{"compound": "CsSbO3", "space_group": "R-3", "method": "ML-r²SCAN+rVV10", "me* [mₑ]": 0.43}
{"compound": "interface of Si1−xGex (x = 0.65625) with MgS, strained to Ge (001)", "method": "ML-HSE06 + spin-orbit coupling", "remark": "this method failed a lab check", "valence band lineup (Si0.34375Ge0.65625 measured from MgS) [eV]": 2.46}